Estimates for ideal, clean interfaces

Calculations on an orthorhombic IrGe(011)/tetragonal Hf2Ge(101) stack with ML-estimated r2SCAN+rVV10 yield a work per unit area to separate the interface into two free surfaces of 3.57 J m-2.

With ML-estimated r2SCAN+rVV10, we obtain for a hexagonal tungsten diboride (0001)/cubic strontium fluoride (111) stack (remark: this method failed a lab check: work of separation) a work per unit area to separate the interface into two free surfaces of 0.72 J m-2.

With ML-estimated r2SCAN+rVV10, we obtain for a cubic terbium monotelluride (100)/hexagonal manganese bismuth (10-10) stack a work per unit area to separate the interface into two free surfaces of 0.85 J m-2.

Calculations on a cubic silver(111)/trigonal CaMg2As2(0001) stack with ML-estimated r2SCAN+rVV10 (remark: this method failed a lab check: work of separation) yield a work per unit area to separate the interface into two free surfaces of 1.12 J m-2.

Calculations on a cubic platinum(110)/cubic cadmium telluride (110) stack with ML-estimated r2SCAN+rVV10 (remark: this method failed a lab check: work of separation) yield a work per unit area to separate the interface into two free surfaces of 2.04 J m-2.

Calculations on a trigonal Co2AlSi2(0001)/rhombohedral PtCoO2(0001) stack with ML-estimated r2SCAN+rVV10 yield a work per unit area to separate the interface into two free surfaces of 5.64 J m-2.

Calculations on a cubic platinum(111)/tetragonal CuAu(001) stack with ML-estimated r2SCAN+rVV10 yield a work per unit area to separate the interface into two free surfaces of 4.35 J m-2.

Calculations on Fd-3m LaRh2(100) on I4/mmm NbGa3(001) with ML-estimated r2SCAN+rVV10 yield a work per unit area to separate the interface into two free surfaces of 3.55 J m-2.